{"formula": "In2BAsP2", "sg": "Cmm2, orthorhombic", "xc": "ML-HSE06+D3", "estimated minimum vertical gap between the valence and conduction bands [eV]": 1.5}
{"formula": "La2HI3ClF", "sg": "P1, triclinic", "xc": "ML-DFT-HSE06", "estimated minimum vertical gap between the valence and conduction bands [eV]": 4.0}
{"formula": "GaAlTiO5", "sg": "Cc, monoclinic", "xc": "ML-DFT-r2SCAN", "estimated minimum vertical gap between the valence and conduction bands [eV]": 3.4}
{"formula": "C8H2Br4S2", "sg": "C2/c, monoclinic", "xc": "ML-r2SCAN+rVV10", "estimated minimum vertical gap between the valence and conduction bands [eV]": 2.8}
{"formula": "SrTe2O7", "sg": "Imma, orthorhombic", "xc": "ML-DFT-HSE06", "estimated minimum vertical gap between the valence and conduction bands [eV]": 2.7}
{"formula": "InAt2Br", "sg": "P1", "xc": "ML-r2SCAN+rVV10", "estimated minimum vertical gap between the valence and conduction bands [eV]": 1.5}
{"formula": "C32H32Cl2O2", "sg": "P-1", "xc": "ML-r2SCAN+rVV10", "estimated minimum vertical gap between the valence and conduction bands [eV]": 2.4}
{"formula": "In4Si9P10Te3", "sg": "Pm-3, cubic", "xc": "ML-DFT-HSE06", "estimated minimum vertical gap between the valence and conduction bands [eV]": 1.0}
{"formula": "CsYHgSe3", "sg": "Cmcm, orthorhombic", "xc": "ML-DFT-HSE06", "estimated minimum vertical gap between the valence and conduction bands [eV]": 2.3}
{"formula": "Ca5PbS6", "sg": "P-1, triclinic", "xc": "ML-DFT-HSE06", "estimated minimum vertical gap between the valence and conduction bands [eV]": 3.6}
{"formula": "Cs6Sn5Hg3Te2S20", "sg": "Cm", "xc": "ML-DFT-HSE06", "estimated minimum vertical gap between the valence and conduction bands [eV]": 2.7}
{"formula": "MnAl2Ga2Ge8As12", "sg": "P4, tetragonal", "xc": "ML-r2SCAN+rVV10", "estimated minimum vertical gap between the valence and conduction bands [eV]": 0.6}
{"formula": "C15H16N2O3", "sg": "P-1, triclinic", "xc": "ML-r2SCAN+rVV10", "estimated minimum vertical gap between the valence and conduction bands [eV]": 2.6}
{"formula": "Sn2OSe3", "sg": "C2/m", "xc": "ML-r2SCAN+rVV10", "estimated minimum vertical gap between the valence and conduction bands [eV]": 0.9}
{"formula": "CsGd3(Se2O5)3(SeO3)2", "sg": "P-62c, hexagonal", "xc": "ML-DFT-r2SCAN", "estimated minimum vertical gap between the valence and conduction bands [eV]": 4.0}
{"formula": "Zn2SbS5", "sg": "P2_1/c, monoclinic", "xc": "ML-r2SCAN+rVV10", "estimated minimum vertical gap between the valence and conduction bands [eV]": 1.5}
{"formula": "RaBiMo2Te8", "sg": "I-4, tetragonal", "xc": "ML-DFT-HSE06", "estimated minimum vertical gap between the valence and conduction bands [eV]": 0.8}
{"formula": "BePtF6", "sg": "R-3, rhombohedral", "xc": "ML-DFT-HSE06", "estimated minimum vertical gap between the valence and conduction bands [eV]": 4.4}
{"formula": "Co3CuO4", "sg": "P4/m, tetragonal", "xc": "ML-r2SCAN+U", "estimated minimum vertical gap between the valence and conduction bands [eV]": 1.3}
{"formula": "MnAl3O8", "sg": "Cm, monoclinic", "xc": "ML-DFT-HSE06", "estimated minimum vertical gap between the valence and conduction bands [eV]": 2.1}
{"formula": "NaLiHfCl6", "sg": "P-31c", "xc": "ML-DFT-r2SCAN", "estimated minimum vertical gap between the valence and conduction bands [eV]": 4.7}
{"formula": "K2MgH4", "sg": "I4/mmm, tetragonal", "xc": "ML-DFT-HSE06", "estimated minimum vertical gap between the valence and conduction bands [eV]": 4.9}
{"formula": "Sr3CrSbO7", "sg": "Cc, monoclinic", "xc": "ML-r2SCAN+U+rVV10", "estimated minimum vertical gap between the valence and conduction bands [eV]": 2.0}
{"formula": "C10H12ClNO3", "sg": "P2_1/m, monoclinic", "xc": "ML-r2SCAN+rVV10", "estimated minimum vertical gap between the valence and conduction bands [eV]": 3.3}